# Output of a DFT surrogate for materials that may not exist

[ML-DFT (r2SCAN)] Th3AlSn4Ir2 (space group I-43d): longitudinal speed of sound = 3.92 km/s
[ML-r2SCAN+rVV10] Mn9Sb3N2 (space group P-3m1): mass per unit volume = 7.08 g/cm³
[ML-r2SCAN+U] Al2GeVO6 (space group R3): estimated minimum direct energy gap = 1.88 eV
[ML-DFT (r2SCAN)] Ni6InBe (space group P-6m2): tensile modulus = 189 GPa
[ML-DD-r2SCANH with spin-orbit coupling] La4Sc5In5O21 (space group Cm): DD-r2SCANH minimum direct gap minus fundamental gap = 0.013 eV
[ML-r2SCAN + SOC] Ge8H18N4O4 (space group P21/c): valence-band spin-splitting constant = 0.0000 eV Å
[ML-hybrid DFT (HSE06)] Ca2NI (space group R-3m): electronic polarizability = 11.7 Å³ per formula unit
[ML-DFT (r2SCAN)] DyCoB22W7 (space group Pmmn): elastic stiffness constant C44 = 217.8 GPa
[ML-DFT (r2SCAN)] Mg4Au3Sn (space group R-3m): Im ε_inter at ħω = 1.25 eV = 39.2
[ML-DFT (r2SCAN)] Ca2GaPbN (space group R3m): vibrational free energy at 1000 K = -389 meV/atom
[ML-r2SCAN+rVV10] Mg2AsP (space group P212121), at T = 300 K: lattice heat diffusivity = 1.61 mm²/s
[ML-DFT (r2SCAN)] YNi2Zn10 (space group Fmmm): plasma frequency along the direction where it is lowest = 4.38 eV